Predictions of a model fitted to DFT for real and hypothetical materials

ML-r²SCAN run on La2InPd3P4 in P-4m2 finished: plasma frequency = 3.27 eV
ML-r²SCAN run on Y21ReRh7WAu7 in Pmmm finished: plasma frequency = 2.11 eV
ML-r²SCAN+rVV10 run on SeSb in I4mm finished: plasma frequency = 4.64 eV
ML-r²SCAN run on ZrCu2NbB4 in P2/m finished: plasma frequency = 3.96 eV
ML-r²SCAN run on Zr3MoN5 in Cmcm finished: plasma frequency = 2.52 eV
ML-r²SCAN run on YRhAu2 in I-4m2 finished: plasma frequency = 4.08 eV
ML-r²SCAN run on La3P2S in Immm finished: plasma frequency = 3.79 eV
ML-r²SCAN run on Ba2YMgZn4Ag2 in Imm2 finished: plasma frequency = 3.48 eV
ML-r²SCAN run on InTi3VSe8 in R3m finished: plasma frequency = 0.65 eV
ML-r²SCAN run on Fe2AgAl3 in P4/mmm finished: plasma frequency = 3.50 eV
ML-r²SCAN+rVV10 run on Sr2PtCuN2 in P-6m2 finished: plasma frequency = 3.94 eV
ML-r²SCAN+rVV10 run on GaSc4Te8 in P422 finished: plasma frequency = 1.94 eV
ML-r²SCAN run on HfTi7Nb4Pt36 in P4/mmm finished: plasma frequency = 2.14 eV
ML-r²SCAN run on CoNi4Al5 in P4/mmm finished: plasma frequency = 5.78 eV
ML-r²SCAN run on Pt4IrSiC2 in P-4m2 finished: plasma frequency = 4.57 eV
ML-r²SCAN run on V2Ru5AlB2 in P4/mbm finished: plasma frequency = 2.95 eV